Estimates for ideal, clean interfaces

ThNi2(0001) grown on Al(100) / ML-estimated r2SCAN+rVV10 / work per unit area to separate the interface into two free surfaces: 4.3 J/m²
Ti(10-10) grown on ZnPdF6(0001) / ML-estimated r2SCAN+rVV10 (remark: this method failed a lab check: work of separation) / work per unit area to separate the interface into two free surfaces: 9.1 J/m²
rutile-structured SnO2(110) covered by Tl(0001) / ML-estimated r2SCAN+rVV10 (remark: this method failed a lab check: a work of adhesion's change between two substrates) / reversible work per unit area to separate the interface into two free surfaces: 1.1 J/m²
hexagonal BN(0001) grown on Mg2Ge(110) / ML-estimated r2SCAN+rVV10 / work per unit area to separate the interface into two free surfaces: 0.3 J/m²
Sb2Se3(101) grown on Tb2O2Te(103) / ML-estimated r2SCAN+rVV10 / work per unit area to separate the interface into two free surfaces: 0.5 J/m²
Mo(110) grown on LaSb(100) / ML-estimated r2SCAN+rVV10 / work per unit area to separate the interface into two free surfaces: 2.2 J/m²
HfW2(100) grown on NdPt2(100) / ML-estimated r2SCAN+rVV10 / work per unit area to separate the interface into two free surfaces: 5.2 J/m²
Cmcm TiSi2(010) on Pm-3m ZrRh3(100) / ML-estimated r2SCAN+rVV10 / work per unit area to separate the interface into two free surfaces: 5.4 J/m²
V(111) grown on MgPSe3(0001) / ML-estimated r2SCAN+rVV10 (remark: this method failed a lab check: work of separation) / work per unit area to separate the interface into two free surfaces: 3.6 J/m²
Cmcm YGe3(010) on P-3m1 AgScSe2(10-12) / ML-estimated r2SCAN+rVV10 (remark: this method failed a lab check: work of separation) / work per unit area to separate the interface into two free surfaces: 1.6 J/m²
TaTe2(20-1) grown on Ir(110) / ML-estimated r2SCAN+rVV10 / work per unit area to separate the interface into two free surfaces: 1.8 J/m²
W5Si3(100) grown on MoP2(010) / ML-estimated r2SCAN+rVV10 / work per unit area to separate the interface into two free surfaces: 2.2 J/m²
Ta2B(211) grown on CaO(100) / ML-estimated r2SCAN+rVV10 (remark: this method failed a lab check: work of separation) / work per unit area to separate the interface into two free surfaces: 1.1 J/m²
ZrGe2(010) grown on Hf3Te2(001) / ML-estimated r2SCAN+rVV10 / work per unit area to separate the interface into two free surfaces: 1.4 J/m²
TiIr3(111) grown on HoTl(110) / ML-estimated r2SCAN+rVV10 / work per unit area to separate the interface into two free surfaces: 3.5 J/m²
Se(10-10) grown on SrAu2O4(110) / ML-estimated r2SCAN+rVV10 / work per unit area to separate the interface into two free surfaces: 1.7 J/m²
Pt(111) grown on AuSn(10-11) / ML-estimated r2SCAN+rVV10 / work per unit area to separate the interface into two free surfaces: 2.8 J/m²
cubic La(100) grown on HoS(100) / ML-estimated r2SCAN+rVV10 / work per unit area to separate the interface into two free surfaces: 1.6 J/m²
Fd-3m YNi2(100) on Fm-3m Cu(100) / ML-estimated r2SCAN+rVV10 / work per unit area to separate the interface into two free surfaces: 3.5 J/m²
CaF2(110) grown on AlInP2(112) [zincblende (110)] / ML-estimated r2SCAN+rVV10 / work per unit area to separate the interface into two free surfaces: 1.1 J/m²
ErSb(100) grown on Ag2F(01-11) / ML-estimated r2SCAN+rVV10 / work per unit area to separate the interface into two free surfaces: 1.5 J/m²
I-42m Cu2ZnGeS4(001) on F-43m AlSb(110) / ML-estimated r2SCAN+rVV10 / work per unit area to separate the interface into two free surfaces: 0.4 J/m²
Co2FeAl(110) grown on Cu6Sn5(100) / ML-estimated r2SCAN+rVV10 / work per unit area to separate the interface into two free surfaces: 2.8 J/m²
ZrSi(010) grown on Pd7Se4(100) / ML-estimated r2SCAN+rVV10 / work per unit area to separate the interface into two free surfaces: 2.6 J/m²
Cmcm Hf3AlN(021) on Pm-3m VTc(110) / ML-estimated r2SCAN+rVV10 / work per unit area to separate the interface into two free surfaces: 4.6 J/m²
CoSn2(100) grown on Ca(110) / ML-estimated r2SCAN+rVV10 / work per unit area to separate the interface into two free surfaces: 2.2 J/m²
Sb2Te(0001) grown on InTe(111) / ML-estimated r2SCAN+rVV10 / work per unit area to separate the interface into two free surfaces: 0.8 J/m²
Fm-3m CoSi2(111) on Fm-3m NbC(100) / ML-estimated r2SCAN+rVV10 / work per unit area to separate the interface into two free surfaces: 2.3 J/m²
Ti2AlC(0001) grown on Pt(110) / ML-estimated r2SCAN+rVV10 / work per unit area to separate the interface into two free surfaces: 5.9 J/m²
AuSn4(010) grown on TaP(001) / ML-estimated r2SCAN+rVV10 / work per unit area to separate the interface into two free surfaces: 3 J/m²
WSi-ended W5Si3-structured W5Si3(110) covered by Cd(0001) / ML-estimated r2SCAN+rVV10 (remark: this method has passed no lab check, and failed one on pairs that react) / reversible work per unit area to separate the interface into two free surfaces: 2.3 J/m²
TiTc(111) grown on CaI2(0001) / ML-estimated r2SCAN+rVV10 (remark: this method failed a lab check: work of separation) / work per unit area to separate the interface into two free surfaces: 0.5 J/m²